Surrogate-model predictions

Within ML-predicted HSE06, the nearest-neighbour configuration of Mg at a site normally held by Si and Sn occupying one Si site in 4H-SiC is found to have a binding energy associated with Mg_Si(0) + Sn_Si(0) → Mg_Si–Sn_Si(0) of 0.01 eV. Within ML-estimated HSE06, a nearest-neighbor pair of a Re atom occupying a Hf site and a Fe_Hf substitution in monoclinic HfO2 is found to have an energy gain upon Fe_Hf(-2) + Re_Hf(+1) → Fe_Hf–Re_Hf(-1) of 0.61 eV. Within estimated HSE06, the first-neighbour pair formed by As at a site normally held by O and a single Ge atom replacing Al in α-Al2O3 is found to have a neutral complex dissociation energy of 3.91 eV. Within surrogate HSE06, an O_i interstitial beside a K interstitial in HfZrO4 (Pc) (an ordered alloy) is found to have a binding energy with pair and constituents neutral of 3.02 eV.